# Values estimated by a neural network for known or invented materials (not first-principles results)

We ran ML-r²SCANh on Sr4TiSnO8 in Imma and found that its electronic permittivity is 3.82.

When KLi4NbO5 in P-1 is calculated with ML-DFT (r2SCAN), the electronic permittivity by r2SCAN is 3.24.

When ordered Hf0.125Ti0.875V2O7 in Cmm2 is calculated with ML-hybrid DFT (HSE06), the electronic permittivity is 4.53.

We ran ML-hybrid DFT (HSE06) on MgZn4PtSe7 in P6_3 and found that its electronic permittivity is 7.17.

We ran ML-r²SCAN+U+rVV10 and HSE06 on CoCl2·H2O in Pna2_1 and found that its electronic permittivity is 3.00.

When Na2CoGeO4 in Pc is calculated with ML-HSE06, on the structure from r²SCAN+U, the electronic permittivity is 2.79.

When Tl2LaP2S7 in C2/m is calculated with ML-hybrid DFT (HSE06), the electronic permittivity is 5.32.

When AgBiTeCl2 in Cmcm is calculated with ML-DFT (r2SCAN), the electronic permittivity is 7.87.

When Ba2HfMoO6 in I4/mmm is calculated with ML-r²SCAN+U+rVV10 and HSE06, the electronic permittivity is 4.94.

When Ba2Cu2Hg2PbS7 in Cm is calculated with ML-DFT (r2SCAN), the electronic permittivity by r2SCAN is 7.63.

When LaNbO4 in Cmc2_1 is calculated with ML-r²SCANh, the electronic permittivity is 4.72.

We ran ML-hybrid DFT (HSE06) on LiMoO2(SbO4) in P2_1/c and found that its electronic permittivity is 4.01.

When Mg2Sc2O5 in Cm is calculated with ML-PBEsol+U, the electronic permittivity is 3.93.

When Na2Li14FeHO10 in P2_1/m is calculated with ML-hybrid DFT (HSE06), the electronic permittivity is 2.91.

When NaMgCuH4 in P2_1/m is calculated with ML-DFT (r2SCAN), the electronic permittivity by r2SCAN is 4.03.

We ran ML-hybrid DFT (HSE06) on Zn2CrO4 in Fd-3m and found that its electronic permittivity is 4.68.

We ran ML-r²SCAN+U and HSE06 on Bi2NiZrO6 in Pm and found that its electronic permittivity is 5.32.

When W2MoSe6 in P6_3mc is calculated with ML-DFT (r2SCAN), the electronic permittivity by r2SCAN is 11.8.

When SrInScTe2Se in P21/c is calculated with ML-r²SCAN and r²SCAN+rVV10, the electronic permittivity is 9.5.

When Ba3Hf3Sn4O13 in C222 is calculated with ML-HSE06, on the structure from r²SCANh, the electronic permittivity in HSE06 is 4.84.

We ran ML-hybrid DFT (HSE06) on Al2SiO5 in Cmcm and found that its electronic permittivity is 2.89.

When NaSrTaAs2O9 in Cc is calculated with ML-DFT (r2SCAN), the electronic permittivity by r2SCAN is 3.25.

We ran ML-r²SCAN+rVV10 and HSE06 on Li3Cd3Ga3Sn2S12 in P-1 and found that its electronic permittivity is 5.42.

When MgZnAs2 in P212121 is calculated with ML-r²SCANh, the electronic permittivity is 11.4.

When MgCoF5 in C2/c is calculated with ML-hybrid DFT (HSE06), the electronic permittivity is 2.33.

When PbLaCuTeS2 in Cmcm is calculated with ML-r²SCAN and r²SCAN+rVV10, the electronic permittivity is 9.2.

When ordered CaZr0.25Ti0.75HfO5 in P-1 is calculated with ML-DFT (r2SCAN), the electronic permittivity by r2SCAN is 4.44.

When Cr8Ni16O27 in P3121 is calculated with ML-hybrid DFT (HSE06), the electronic permittivity is 5.30.

We ran ML-r²SCAN and r²SCAN+rVV10 on SrCS3 in Pm and found that its electronic permittivity is 4.21.

When GaAsO4 in C2/m is calculated with ML-DFT (r2SCAN), the electronic permittivity by r2SCAN is 3.56.

When Li2ZnGeS4 in Pmn2_1 is calculated with ML-DFT (r2SCAN), the electronic permittivity is 4.59.

We ran ML-hybrid DFT (HSE06) on MgSiO3 in R3 and found that its electronic permittivity is 2.98.